Formula; Space group; System; Method; Isotopically pure lattice thermal conductivity [W/(m K)]
GaVO₄; I4₁/amd, tetragonal; calculated at 300 K; ML-r²SCAN; 4